ML estimates for possibly hypothetical materials (not simulated directly)

Bi0.56Hf0.22Y0.22O1.61 glass by ML-r²SCAN with HSE06's shift (remark: a learned potential made the glass; this method failed a lab check) => predicted Tauc gap 3.4 eV
SrSiAlYOxNy glass (Sr:Si:Al:Y = 34:33:23:10, O:N = 66:34) by ML-HSE (remark: a learned potential made the glass) => predicted gap with tail states 3.7 eV